# ML estimates for real and hypothetical materials (not first-principles results)

Calculations on melt-quenched amorphous (SiO2)0.734(K2O)0.139(B2O3)0.101(Na2O)0.025 with ML-r²SCAN with HSE06's shift (remark: a learned potential made the glass; this method failed a lab check) yield a predicted Tauc band gap of 6.52 eV. Calculations on melt-quenched amorphous (Al2O3)0.653(MgO)0.347 with ML-r²SCAN with HSE06's shift (remark: a learned potential made the glass; this method failed a lab check) yield a predicted Tauc band gap of 5.23 eV. Calculations on amorphous Zr55Mg45 oxide with ML-r²SCAN with HSE06's shift (remark: a learned potential made the glass; this method failed a lab check) yield a predicted Tauc band gap of 5.31 eV. With ML-r²SCAN with HSE06's shift, we obtain for melt-quenched amorphous (Ta2O5)0.46(BaO)0.54 (remark: a learned potential made the glass; this method failed a lab check) a predicted Tauc band gap of 5.11 eV. With ML-r²SCAN with HSE06's shift, we obtain for amorphous Hf81Si16Al3 oxide (remark: a learned potential made the glass; this method failed a lab check) a predicted Tauc band gap of 5.63 eV. With ML-r²SCAN with HSE06's shift, we obtain for melt-quenched amorphous P0.63Zr0.37O2.08N0.157 (remark: a learned potential made the glass; this method failed a lab check) a predicted Tauc band gap of 5.13 eV. With ML-r²SCAN with HSE06's shift, we obtain for melt-quenched amorphous As28Te72 (at.%) (remark: a learned potential made the glass; this method failed a lab check) a predicted Tauc band gap of 0.63 eV. Calculations on melt-quenched amorphous Si0.93La0.07O0.786N0.786 with ML-r²SCAN with HSE06's shift (remark: a learned potential made the glass; this method failed a lab check) yield a predicted Tauc band gap of 5.00 eV. Calculations on melt-quenched amorphous (SiO2)0.645(BaO)0.28(Al2O3)0.075 with ML-r²SCAN with HSE06's shift (remark: a learned potential made the glass; this method failed a lab check) yield a predicted Tauc band gap of 6.30 eV. With ML-r²SCAN with HSE06's shift, we obtain for amorphous Zr52Hf24Si15Al9 oxide (remark: a learned potential made the glass; this method failed a lab check) a predicted Tauc band gap of 5.32 eV. Calculations on melt-quenched amorphous Zr0.6Y0.4O0.72N0.72 with ML-r²SCAN with HSE06's shift (remark: a learned potential made the glass; this method failed a lab check) yield a predicted Tauc band gap of 3.06 eV. With ML-r²SCAN with HSE06's shift, we obtain for melt-quenched amorphous Ge24As9Te20Se47 (at.%) (remark: a learned potential made the glass; this method failed a lab check) a predicted Tauc band gap of 1.17 eV. Calculations on melt-quenched amorphous Sb43Te47Se10 (at.%) with ML-r²SCAN with HSE06's shift (remark: a learned potential made the glass; this method failed a lab check) yield a predicted Tauc band gap of 0.68 eV. Calculations on melt-quenched amorphous (TeO2)0.757(Al2O3)0.183(HfO2)0.059 with ML-r²SCAN with HSE06's shift (remark: a learned potential made the glass; this method failed a lab check) yield a predicted Tauc band gap of 3.80 eV. Calculations on melt-quenched amorphous Ge37As12Te51 (at.%) with ML-r²SCAN with HSE06's shift (remark: a learned potential made the glass; this method failed a lab check) yield a predicted Tauc band gap of 0.46 eV. Calculations on melt-quenched amorphous Ag6Se76S18 (at.%) with ML-r²SCAN with HSE06's shift (remark: a learned potential made the glass; this method failed a lab check) yield a predicted Tauc band gap of 1.17 eV. With ML-r²SCAN with HSE06's shift, we obtain for amorphous Ta96Y4 oxide (remark: a learned potential made the glass; this method failed a lab check) a predicted Tauc band gap of 4.67 eV. Calculations on melt-quenched amorphous Al0.68Sc0.19Hf0.13O0.687N0.585 with ML-r²SCAN with HSE06's shift (remark: a learned potential made the glass; this method failed a lab check) yield a predicted Tauc band gap of 4.06 eV. Calculations on melt-quenched amorphous (Al2O3)0.684(SiO2)0.291(P2O5)0.026 with ML-r²SCAN with HSE06's shift (remark: a learned potential made the glass; this method failed a lab check) yield a predicted Tauc band gap of 5.87 eV. Calculations on amorphous Ge16Sb20In5Se59 with ML-r²SCAN with HSE06's shift (remark: a learned potential made the glass; this method failed a lab check) yield a predicted Tauc band gap of 1.36 eV. With ML-r²SCAN with HSE06's shift, we obtain for melt-quenched amorphous (Al2O3)0.481(HfO2)0.326(ZrO2)0.193 (remark: a learned potential made the glass; this method failed a lab check) a predicted Tauc band gap of 5.63 eV. Calculations on melt-quenched amorphous (HfO2)0.939(Ta2O5)0.02(PbO)0.041 with ML-r²SCAN with HSE06's shift (remark: a learned potential made the glass; this method failed a lab check) yield a predicted Tauc band gap of 4.97 eV. With ML-r²SCAN with HSE06's shift, we obtain for amorphous B50Ni36Ti14 oxide (remark: a learned potential made the glass; this method failed a lab check) a predicted Tauc band gap of 4.24 eV. With ML-r²SCAN with HSE06's shift, we obtain for melt-quenched amorphous Ga18Te18Se24S40 (at.%) (remark: a learned potential made the glass; this method failed a lab check) a predicted Tauc band gap of 0.98 eV. With ML-r²SCAN with HSE06's shift, we obtain for melt-quenched amorphous P15Te27Se58 (at.%) (remark: a learned potential made the glass; this method failed a lab check) a predicted Tauc band gap of 1.00 eV. With ML-r²SCAN with HSE06's shift, we obtain for melt-quenched amorphous Al0.73Ge0.21B0.06O0.871N0.49 (remark: a learned potential made the glass; this method failed a lab check) a predicted Tauc band gap of 4.19 eV. With ML-r²SCAN with HSE06's shift, we obtain for amorphous Al49Si28Zr14Ti9 oxide (remark: a learned potential made the glass; this method failed a lab check) a predicted Tauc band gap of 4.54 eV. With ML-r²SCAN with HSE06's shift, we obtain for melt-quenched amorphous (TeO2)0.859(Bi2O3)0.087(SiO2)0.054 (remark: a learned potential made the glass; this method failed a lab check) a predicted Tauc band gap of 3.61 eV. Calculations on melt-quenched amorphous Na19Y8Sb8Se65 (at.%) with ML-r²SCAN with HSE06's shift (remark: a learned potential made the glass; this method failed a lab check) yield a predicted Tauc band gap of 1.60 eV. Calculations on amorphous Sb37In11Te52 with ML-r²SCAN with HSE06's shift (remark: a learned potential made the glass; this method failed a lab check) yield a predicted Tauc band gap of 0.56 eV. Calculations on amorphous Ge15Sn60Te25 with ML-r²SCAN with HSE06's shift (remark: a learned potential made the glass; this method failed a lab check) yield a predicted Tauc band gap of 0.27 eV. Calculations on melt-quenched amorphous Ge0.81Y0.19O0.744N0.774 with ML-r²SCAN with HSE06's shift (remark: a learned potential made the glass; this method failed a lab check) yield a predicted Tauc band gap of 3.41 eV.